ML estimates for materials that may not exist.

When non-crystalline Zn<sub>32.5</sub>La<sub>8.6</sub>Ca<sub>6.7</sub>O<sub>52.2</sub> is calculated with ML-r²SCAN+rVV10 (remark: a learned potential made the glass), the modulus of elasticity in tension is 80 GPa.

When Mn and Ge on each other's sites in Rh2MnGe [Fm-3m] (charge: 0) is calculated with ML-r²SCAN, the defect formation energy E<sub>form</sub> of a closely spaced antisite pair is 0.88 eV.

We ran ML-r²SCAN+rVV10 with HSE06 band edges on the F<sub>O</sub> defect in NiO<sub>2</sub> [P-3m1] (remark: further charges may be stable) and found that its (-/0) level relative to the valence band maximum is 1.86 eV.

We ran ML-r²SCAN with hybrid band edges on the 4H-SiC/amorphous Nb<sub>0.8</sub>Hf<sub>0.2</sub>S<sub>2.4</sub> interface (remark: a learned potential made the glass; this method failed a lab check) and found that its electron barrier height is 0.31 eV.

We ran ML-HSE on CoGa<sub>2</sub>TeO<sub>8</sub> [Cmmm] and found that its ε<sub>∞</sub> is 5.43.

We ran ML-r²SCAN on the (210) surface of BaMg4Te4S [P213] and found that its valence band maximum below the vacuum level is 5.30 eV.

We ran ML-r²SCAN on CuMgAlO<sub>3</sub> [R3m] and found that its ε<sub>∞</sub> is 4.30.

When an amorphous SiO<sub>2</sub>/HfO<sub>2</sub> gate stack with 50% B–50% Ge oxide dipole layer is calculated with ML-r²SCAN (remark: a learned potential made the glass; this method failed a lab check; the HfO2 is largely crystalline), the change in threshold voltage is -0.146 V.

We ran ML-r²SCAN with HSE06's shift on non-crystalline Si<sub>26.3</sub>Al<sub>5</sub>Zn<sub>4.3</sub>O<sub>64.4</sub> (remark: a learned potential made the glass; this method failed a lab check) and found that its estimated E<sub>g</sub> (Tauc) is 5.64 eV.

When MnAu<sub>12</sub>In<sub>3</sub> [P4/mmm] is calculated with ML-r²SCAN, quasi-harmonic to first order, the mean linear thermal expansion coefficient at room temperature from r2SCAN is 19.1 ppm/°C.

We ran ML-r²SCAN+rVV10 on Ba and Pb on each other's sites in Ba2SrPb3S6 [P212121] (charge: 0) and found that its defect formation energy E<sub>form</sub> of a closely spaced antisite pair is -0.12 eV.

When La<sub>2</sub>Ni<sub>2</sub>Sb [P4/mbm] is calculated with ML-r²SCAN, the heat of formation is -0.64 eV/atom.

When the Cd<sub>0.9375</sub>Zn<sub>0.0625</sub>Te/CdTe heterojunction on a (001) CdTe substrate is calculated with ML-HSE06 + SOC (remark: this method failed a lab check), the ΔE<sub>c</sub> (second layer relative to the first layer) is -0.01 eV.

We ran ML-r²SCAN+U on Mg<sub>3</sub>Fe<sub>2</sub>SiSbO<sub>10</sub> [C2/c] and found that its heat of formation is -2.42 eV/atom.

We ran an ML model of the study of adsorption in HSE06 (starting from r²SCAN's structures) on a (001) slab of CoCrO<sub>3</sub> [Pnma] and found that its hybrid-DFT (HSE06) adsorption energy for *H is -1.09 eV.

When the W<sub>Nb</sub> defect in Nb<sub>2</sub>O<sub>5</sub> [C2/c] is calculated with ML-r²SCAN with HSE06 band edges (remark: further charges may be stable), the (-/0) level relative to the valence band maximum is 3.91 eV.